A fitted model's guesses for real and hypothetical materials.

We ran ML-r2SCAN on Al3Pd2Sr in P6/mmm and found that its λ × ρ_0 is 14.5 ×10⁻¹⁶ Ω m².

When Cu3Ge5La2 in Ibam is calculated with ML-r2SCAN, the λ × ρ_0 is 23.5 ×10⁻¹⁶ Ω m².

When Pd5Rh5Ti2Zr4 in Pm is calculated with ML-r2SCAN, the λ × ρ_0 is 22.8 ×10⁻¹⁶ Ω m².

We ran ML-r2SCAN on AlIr2Mn2Pt9Ta in Cmcm and found that its λ × ρ_0 is 17.9 ×10⁻¹⁶ Ω m².

When Ni8SnY3 in R3m is calculated with ML-r2SCAN, the λ × ρ_0 is 19.4 ×10⁻¹⁶ Ω m².

When La4Pd2Rh in Cm is calculated with ML-r2SCAN, the λ × ρ_0 is 26.6 ×10⁻¹⁶ Ω m².

We ran ML-r2SCAN on Ag8InMg3S16Sr4 in Pm and found that its λ × ρ_0 is 52.5 ×10⁻¹⁶ Ω m².

When Al4Ge2Zr3 in P-62m is calculated with ML-r2SCAN, the λ × ρ_0 is 27.6 ×10⁻¹⁶ Ω m².

When Al2Ga13 in P-1 is calculated with ML-r2SCAN, the λ × ρ_0 is 9.0 ×10⁻¹⁶ Ω m².

When Ag6Cu3F14 in P1 is calculated with ML-r2SCAN+U, the λ × ρ_0 is 228 ×10⁻¹⁶ Ω m².

When RhSnV2 in P2_1/m is calculated with ML-r2SCAN, the λ × ρ_0 is 21.7 ×10⁻¹⁶ Ω m².

We ran ML-r2SCAN on Y3Ni4Cu4 in Immm and found that its λ × ρ_0 is 15.8 ×10⁻¹⁶ Ω m².